Estimates for ideal, clean interfaces

rhombohedral RbSmO₂(10-11) with a tetragonal V₃B₂(201) overlayer was studied in estimated r²SCAN+rVV10 (remark: this method failed a lab check: work of separation), where its interface separation energy equals 1.24 J/m^2.